Estimates, from a fitted model

Table. ML-estimated formation enthalpy [eV per atom].
NaMn3: 0.07
AlTiGd<sub>2</sub>: -0.28
AgS<sub>2</sub>: -0.09
Ba5I4O15: -1.82
Zr<sub>3</sub>Gd<sub>4</sub>O<sub>12</sub>: -3.85
Co2AuI7: -0.22
Hf<sub>7</sub>O<sub>8</sub>: -2.92
Re<sub>3</sub>As: 0.01
P6<sub>3</sub>mc SC: 0.44
SCl4: -0.30
Ag<sub>9</sub>KTe<sub>5</sub>: -0.23
Pr2VZn6As2N11: -0.54
Fe<sub>2</sub>GeTe<sub>4</sub>: -0.18
P1 Pd<sub>2</sub>RbF<sub>5</sub>: -1.91
Sb<sub>2</sub>Te<sub>0.5</sub>Se<sub>2.5</sub>: -0.24
Mo<sub>3</sub>CsICl<sub>14</sub>: -1.08
V<sub>3</sub>MgO<sub>8</sub>: -2.55
Ir<sub>4</sub>Nb<sub>9</sub>Cs<sub>3</sub>O<sub>32</sub>: -2.28
Ia-3 Tm<sub>0.09</sub>Y<sub>1.91</sub>O<sub>3</sub>: -3.95
PtBr<sub>4</sub>: -0.36
CsPO<sub>2</sub>: -2.16
LiIBr2: -0.91
P6<sub>3</sub>/mmc NbAl<sub>1.27</sub>Cu<sub>0.73</sub>: -0.42
GaH3: 0.17
HReO<sub>4</sub>: -1.43
P6<sub>3</sub>/mmc SnAs<sub>4</sub>: -0.03
YNaSe<sub>2</sub>: -1.95
Pd<sub>3</sub>Ga<sub>4</sub>: -0.62
TiTa<sub>4</sub>S<sub>8</sub>: -1.29
YIr4: -0.39
PdSe<sub>2</sub>O<sub>6</sub>: -0.74
Fe<sub>1.02</sub>S<sub>0.3</sub>Se<sub>0.7</sub>: -0.42